AlAs0.125Sb0.875/In0.125Ga0.875Sb on In0.25Ga0.75As(001)
functional: ML-HSE06+SOC
remark: this method failed a lab check
valence band step from In0.125Ga0.875Sb to AlAs0.125Sb0.875: -0.62 eV